Estimates, from a fitted model

# ML-estimated fundamental band gap [eV]; ML-estimated highest zone-centre phonon frequency [wavenumbers]
Tl0.92Cs0.08I: 2.7 70
Y2Bi3Se7I: 0.9 190
YNbBi4Pt4O18: 1.9 760
Er4Br5: 0.9 200
Se3Bi: 0.72 250
In2Li2SiTe6: 1.6 420
K4CoMo3.9Cr0.1O15: 2.4 970
Na2GePbO4: 3.6 770
Cd0.55Zn0.45O: 2.9 490
Ge0.68Sn0.32O2: 4.1 870
NiC4N4O: 4.1 2600
CaAl2Te4 (I-4): 2.2 350
K2Zn(SnTe3)2: 1.1 220
HoNiSO: 1.1 520
Ca(InTe2)2: 1.2 200
Cs4VZnAg3O7: 2.5 810
Sb4Sr7Se13: 1.4 210
K3InBi2: 0.27 160
MgSe0.75O0.25: 4.1 410
Tl2Zn3S4: 2.5 350
K2Te2I3Br3 (Pm-3m): 1.6 190
SrVAgO4: 2.8 870
Ir0.5Mn0.5Te2: 0.26 210
Na2S0.9O0.1: 2.5 250